Calculated results with some random noise added

{"formula": "β-Ga2O3", "sg": "C2/m", "case": "vacancy of O next to interstitial H", "xc": "approximate HSE06 hybrid DFT", "remark": "the atom fills the vacancy", "pair binding energy (V_O⁰ + H_i⁺ ⇌ (V_O-H_i)⁺, positive = bound) [eV]": 0.57}